Crystal, Space group, Method, ħω_p [eV]
hexagonal TiV₂Te₃, P6₃22, ML-r2SCAN, 0.8
trigonal In₃FePd₂Rh₂, P3̄m1, ML-r2SCAN, 4.2